# Machine-learning estimates for materials that may not exist (not first-principles results)

We ran ML-r2SCAN+rVV10 on Cs2Mg2MnBi2S4Cl6 [P-3m1, trigonal] (temperature: 300) and found that its average lattice thermal conductivity κ_L at 300 K without isotope scattering (Boltzmann transport equation, r2SCAN) is 1.27 W/(m K).

We ran ML-r²SCAN on non-crystalline Bi–Te–Se (35 at.% Bi, 47 at.% Te and 18 at.% Se) (remark: a learned potential made the glass) and found that its static dielectric constant is 34.7.

When Va_La^{0} in LaMn2Ta [P6_222, hexagonal] (in the lanthanum-rich limit) is calculated with ML-r²SCAN, the defect formation enthalpy ΔH_f is 2.16 eV.

We ran ML-HSE on K4CdBi2 [R-3m, rhombohedral] and found that its estimated E_gap is 0.84 eV.

We ran ML-r2SCAN with HSE06 band edges on N_O in Ba2Nb2O7 [Cmc2_1, orthorhombic] (at the allowed chemical potentials that minimize its formation energy) (remark: further charges may be stable) and found that its formation energy for E_F in the middle of the band gap is 2.27 eV.

When non-crystalline indium yttrium silicon oxynitride (In0.74Y0.24Si0.02O0.819N0.461) is calculated with ML-r2SCAN+rVV10 (remark: a learned potential made the glass), the mass density (ρ) is 6.34 g/cm^3.

When C16H11Cl3O5(101) surface [P-1, triclinic] (from the bulk band edges) is calculated with ML-HSE, the ionization potential (IP) is 6.40 eV.

We ran ML-r²SCAN on the B–As exchange defect in B6AsP5 [C222, orthorhombic] (charge: 0) and found that its E_f (close antisite pair) is 1.92 eV.

When a dilute Ta solute in In [I4/mmm] is calculated with ML-r²SCAN, the solution enthalpy referenced to the pure solute element is 1.89 eV.

We ran ML-r2SCAN with HSE06 band edges on a Ni3B/4H-SiC(0001) stack (remark: this method failed a lab check) and found that its E_c − E_F at the interface is 1.41 eV.

When YGaO2Se [P-1, triclinic] is calculated with ML-r²SCAN, the compression modulus is 95 GPa.

When BaCoTeO6 [P-31c, trigonal] is calculated with ML-r²SCAN, the compression modulus is 106 GPa.

We ran ML-r2SCAN+rVV10 on BaMgO2 [Pnma, orthorhombic] and found that its shear modulus is 43.8 GPa.

When YAu3S3 [Pccm] is calculated with ML-r²SCAN, the shear modulus is 14.3 GPa.

We ran ML-r2SCAN+rVV10 with HSE06 band edges on 6H SiC(0001)A deposited on tetragonal CuGaS2(110) and found that its valence band discontinuity ΔE_v (positive if higher in SiC) is -0.55 eV.

When the (001) surface of GeSe2 [P2/m] is calculated with ML-r2SCAN+rVV10, the ionization potential (IP) is 5.95 eV.

When the (10-11) surface of HfPd4Zn3 [R-3m] is calculated with ML-r²SCAN, the ΔE_ads(CO) at the r²SCAN level is -1.26 eV.

We ran ML-DD-RSH-CAM on N_O in BaBi2B4O10 [P2_1/c, monoclinic] (remark: further charges may be stable) and found that its acceptor level (0/1-) above E_v is 2.59 eV.

We ran ML-r2SCAN+rVV10 on ordered Cs0.5K0.5CdSb [P-3m1, trigonal] and found that its estimated E_gap is 0.46 eV.

When Ag with Bi in solid solution (700 K) is calculated with ML-r²SCAN, the segregation free energy at grain boundaries (ΔF_seg) is -0.32 eV.

When P_Si in PrSiGeS5 [Pc, monoclinic] is calculated with ML-r2SCAN+rVV10 with HSE06 band edges (remark: further charges may be stable; 4f levels left out), the donor level (1+/0) above E_v is 1.73 eV.

When Sr4As2O [I4/mmm, tetragonal] is calculated with ML-r²SCAN, the high-frequency dielectric constant is 6.70.

When Va_S in RbCd2InS4 [I-42m, tetragonal] (at the allowed chemical potentials that minimize its formation energy) is calculated with ML-r2SCAN with HSE06 band edges (remark: further charges may be stable), the formation energy for E_F in the middle of the band gap is 1.23 eV.

We ran ML-HSE on Na2Hg2NiBr8 [P-1, triclinic] and found that its estimated E_gap is 2.95 eV.

When cubic TiRu(110) on tetragonal YPO4(110) is calculated with ML-r2SCAN+rVV10 with HSE06 band edges (remark: this method failed a lab check), the E_c − E_F at the interface is 2.69 eV.

We ran ML-r2SCAN+rVV10 on NiIn36Te17S18 [P3m1, trigonal] and found that its compression modulus is 28.1 GPa.

When the (10-12) surface of SnYNO6 [P-31c] is calculated with ML-r²SCAN, the ionization potential (IP) is 6.84 eV.

When non-crystalline Al0.64Si0.22Ge0.14Ox is calculated with ML-r2SCAN+rVV10 (remark: a learned potential made the glass), the formation energy E_f is -2.89 eV atom⁻¹.

We ran ML-r2SCAN+rVV10 on non-crystalline zinc gallium indium oxide (Ga/(Zn+Ga+In) = 0.3, In/(Zn+Ga+In) = 0.19) (remark: a learned potential made the glass) and found that its mass density (ρ) is 5.73 g/cm^3.

When Na_Mg in MgAl2O4 [Fd-3m, cubic] is calculated with ML-r2SCAN with HSE06 band edges (remark: further charges may be stable), the acceptor level (0/1-) above E_v is 1.97 eV.

We ran ML-r2SCAN+rVV10 on Cs2PaAtBr4Cl6 [P-1, triclinic] (at T = 300 K) and found that its isotopically pure lattice thermal conductivity is 0.320 W/(m K).

We ran ML-r2SCAN+rVV10 with HSE06 band edges on cubic Li2Se(111) deposited on cubic Li2AgSb(110) and found that its valence band discontinuity ΔE_v (positive if higher in Li2Se) is -2.79 eV.